crystal	space group	theory	r2SCAN gap without the coupling [eV]
Bi2CuScS5	Cmc21, No. 36	ML-r²SCAN	0.86
Ba2CaAl2O6	P212121	ML-r²SCAN	4.81
Sr3Ti3Sn5C3O23	P-1, No. 2	ML-r²SCAN	2.16
Pb4Zr3TiO12	Pm, No. 6	ML-r²SCAN	3.19
AgAsO3	P-1, No. 2	ML-r²SCAN	1.01
C10H13BrTa4O3	P-1, No. 2	ML-r²SCAN	1.94
C16H24Br2O8	P-1, No. 2	ML-r²SCAN	3.33
CuGeON	Pmc21	ML-r²SCAN	1.20
FrAu2As	Cmcm, No. 63	ML-r²SCAN	1.14
Cs2CaZrO4	R-3m, No. 166	ML-r²SCAN	3.67
Ba3GaS4Cl	Pnma, No. 62	ML-r²SCAN	3.58
Rb2H2S	I4/mmm, No. 139	ML-r²SCAN	3.70
Cs3La3HfS8	P-42m, No. 111	ML-r²SCAN	2.51
Ca3Ta4O12F2	R-3m	ML-r²SCAN	3.97
RaHf(BrO4)2	P21, No. 4	ML-r²SCAN	4.81
K2ZrCr3O12	R-3m	ML-r²SCAN	2.52
YSbO4	Cmmm	ML-r²SCAN	2.31
NaIBr4	C2/c	ML-r²SCAN	2.06
MgTiO3	Imma, No. 74	ML-r²SCAN	2.93
BaGa2As2O7	R32, No. 155	ML-r²SCAN	4.50
TlScCr2O8	P-3m1, No. 164	ML-r²SCAN	2.67
BaGa2TeO6	P-1	ML-r²SCAN	3.48
AgSc5S8	F-43m, No. 216	ML-r²SCAN	1.84
C4H7GdO5	Cmcm, No. 63	ML-r²SCAN	4.97